Compound  Space group  System  Functional  Remark  (+1/0) charge transition level above the VBM [eV]
BiCuOsSe3  P212121  Os-on-Cu antisite defect (Os(Cu))  ML-hybrid DFT (HSE06)  further charges may be stable  0.61
CuHfO6Y2  Pc  O vacancy (V(O))  ML-r2SCAN with HSE06 band edges  further charges may be stable  2.32
Ca3MoN4  Pmn21  Mo-on-Ca antisite defect (Mo(Ca))  ML-r2SCAN with HSE06 band edges  further charges may be stable  2.88
cubic boron nitride  -  C at the N position (C(N))  ML-hybrid DFT (HSE06)  further charges may be stable  0.17
Ca4Nb2O9  P21/c  F at the O position (F(O))  ML-r2SCAN with HSE06 band edges  further charges may be stable  4.34
Pt2SiSnTi2  Pm  P at the Si position (P(Si))  ML-hybrid DFT (HSE06)  further charges may be stable  1.33
BeGe2N4Zn  I-4  Si at the Be position (Si(Be))  ML-r2SCAN with HSE06 band edges  further charges may be stable  3.44
palladium monosulfide  P42/m  H interstitial (H(i))  ML-hybrid DFT (HSE06)  further charges may be stable  0.85